The following values are all machine-learning estimates of the named functional's results, rather than calculations or measurements. Some random noise has been added.

Evaluating the Eb (neutral defects, energy cost of separating the pair) for interstitial Ag next to interstitial Cl in diamond cubic Si (Fd-3m) with estimated DFT-HSE06 gives about 1.18 eV.
Our estimated DFT-HSE06 estimate of the binding energy of the complex for neutral pair from neutral constituents (isolated defects minus complex) for O on Si's site next to interstitial Fe in zinc-blende SiGe (F-43m, an ordered alloy) is about 1.4 eV.
Modelling the complex formed by a fluorine interstitial and a substitutional tungsten impurity (F_i–W_Ge) in diamond-cubic germanium with estimated DFT-HSE06, one finds that the pairing energy for neutral defects (positive = bound) is 1.7 eV.
The estimated DFT-r2SCAN prediction for the work of adhesion (energy per area to part the interface into relaxed surfaces, leaving the impurity where the energy is lower) of Mo(110) bonded to LaAlO3(10-10) (rhombohedral perovskite structure) with 8.6 fluorine atoms per square nanometre in between (remark: not checked against measurements) is 1.2 J/m².
The work of separation (relaxed separated slabs minus the joined interface, per unit area, with the impurity on its preferred side) that estimated r2SCAN+rVV10 assigns to a layer of Ni(001) on a substrate of LiF(110) (rock salt structure) with nitrogen at 0.82 monolayer coverage sandwiched between them (remark: this method failed a lab check: a work of adhesion's change between two substrates) is 0.2 J/m².
For a system consisting of a nearest-neighbor Hf_{i}–F_{i} pair in zinc selenide (ZnSe), the estimated DFT-HSE06 association energy for neutral defects (isolated defects minus complex) is 3.16 eV.
When the Re(0001)/Si3N4(0001) (β-silicon nitride structure) boundary decorated with 8.0 carbon atoms per square nanometre (remark: not checked against measurements) is treated with estimated DFT-r2SCAN, the relaxed work of separation (impurity left on the energetically preferred surface) is 2.9 J/m².
The estimated DFT-r2SCAN value of the best-site segregation energy (interface minus semiconductor interior) for an interstitial lithium atom at the In/SiGe(100) interface (remark: an idealized interface) is -1.0 eV.
At the estimated r2SCAN+rVV10 level, the relaxed adhesion energy (work per area to split the interface, minimized over which surface keeps the impurity) for an overlayer of Zn(0001) on AlF3(01-12) (rhombohedral trifluoride structure) with 8.3 atoms/nm² of oxygen at the buried interface (remark: this method failed a lab check: a work of adhesion's change between two substrates) is 0.3 J/m².
Note on a defect pair of interstitial Mo and a F dopant on an O site in m-HfO2: binding energy of the complex (neutral pair from neutral constituents, isolated defects minus complex) with estimated DFT-HSE06 is about 0.15 eV.
In this work, the dopant segregation energy for the oxygen interstitial at the interface of Si(111) with an overlayer of Rh (remark: an idealized interface) at the estimated DFT-r2SCAN level is -0.4 eV.
The binding energy of the added interstitial that estimated DFT-HSE06 assigns to the complex formed when an extra fluorine atom between lattice sites joins a vacancy decorated with three Te on adjacent substitutional sites in α-germanium (remark: all defects neutral) is 1.8 eV.
For a system consisting of the (Sc_i + Si_As) complex in B3 AlAs, the estimated DFT-HSE06 binding energy (positive if they attract) (between neutral defects) is 2.5 eV.
For a single PV defect in Si after capturing one sulfur atom in an interstitial position, the estimated DFT-HSE06 interstitial trapping energy (energy before capture minus energy after, neutral charge states throughout) is about 4.6 eV.
The short answer is that the estimated DFT-HSE06 association energy (neutral pair from neutral constituents, isolated defects minus complex) for the $\mathrm{N_{i}}$–$\mathrm{N_{Ge}}$ complex in diamond-cubic Ge is about 2.3 eV.
Going by estimated DFT-HSE06, the binding energy (positive if they attract) (between neutral defects) for a substitutional Cr atom neighboring a substitutional W atom in diamond cubic silicon should be 1.9 eV.
